Predictions of a model fitted to DFT

We ran ML-r2SCAN+rVV10 on Y5CTe5 [C2/m] and found that its Fermi-level density of states is 0.255 per eV per atom. When orthorhombic HfSc₄Ca [Amm2, orthorhombic] is calculated with ML-r2SCAN, the Fermi-level density of states is 0.94 per eV per atom. We ran ML-r2SCAN on trigonal Ga₇Sc₁₂La₂ [P-3, trigonal] and found that its Fermi-level density of states is 0.636 per eV per atom. When tetragonal RhIn₂Ba₄ [I4₁/amd, tetragonal] is calculated with ML-r2SCAN, the Fermi-level density of states is 0.694 per eV per atom. We ran ML-r2SCAN+rVV10 on S2BiSe3 [P-3m1] and found that its Fermi-level density of states is 0.430 per eV per atom. When Y4Sc2Cr3Ge3 [P4/mmm] is calculated with ML-r2SCAN, the Fermi-level density of states is 0.470 per eV per atom. We ran ML-r2SCAN on tetragonal Pt₆RhSb [P4/mmm, tetragonal] and found that its Fermi-level density of states is 1.04 per eV per atom. We ran ML-r2SCAN on cubic GaLa₃ [Pm-3m, cubic] and found that its Fermi-level density of states is 1.40 per eV per atom. We ran ML-r2SCAN on SrPdAu11 [C2/m] and found that its Fermi-level density of states is 0.259 per eV per atom. We ran ML-r2SCAN on tetragonal Zr₃Si [P4₂/n, tetragonal] and found that its Fermi-level density of states is 0.94 per eV per atom. When cubic GaBiNi₃ [Pm-3m, cubic] is calculated with ML-r2SCAN+rVV10, the Fermi-level density of states is 0.574 per eV per atom. We ran ML-r2SCAN on hexagonal Zn₂FeZr₃Hf₃ [P-62m, hexagonal] and found that its Fermi-level density of states is 1.09 per eV per atom. When ZnCo2P [Pnma] is calculated with ML-r2SCAN, the Fermi-level density of states is 0.386 per eV per atom. When cubic In₄PdSc₄ [Fm-3m, cubic] is calculated with ML-r2SCAN, the Fermi-level density of states is 0.592 per eV per atom. When MnPd4Au [P21/m] is calculated with ML-r2SCAN, the Fermi-level density of states is 0.526 per eV per atom. When monoclinic V₃Ta₂Hf₃B₁₂ [Pm, monoclinic] is calculated with ML-r2SCAN, the Fermi-level density of states is 0.247 per eV per atom. We ran ML-r2SCAN on monoclinic NiCr₂Al₁₉ [C2, monoclinic] and found that its Fermi-level density of states is 0.338 per eV per atom. We ran ML-r2SCAN on tetragonal Cu₇Al₃La₄Si₂ [I4₁/amd, tetragonal] and found that its Fermi-level density of states is 0.607 per eV per atom. When Sc3Al14CrGe3As2 [P4/nmm] is calculated with ML-r2SCAN, the Fermi-level density of states is 0.286 per eV per atom. We ran ML-r2SCAN on monoclinic CuZnS₂O₂ [C2/m, monoclinic] and found that its Fermi-level density of states is 0.138 per eV per atom. When Sn5As4Te [Immm] is calculated with ML-r2SCAN+rVV10, the Fermi-level density of states is 0.397 per eV per atom. When tetragonal Zn₅AuRh₂Mg₂ [P4/mbm, tetragonal] is calculated with ML-r2SCAN, the Fermi-level density of states is 0.320 per eV per atom. We ran ML-r2SCAN on Y4ScSn3 [I4/mcm] and found that its Fermi-level density of states is 0.651 per eV per atom. We ran ML-r2SCAN on orthorhombic Ga₅Co₆Sc [Cmmm, orthorhombic] and found that its Fermi-level density of states is 0.299 per eV per atom.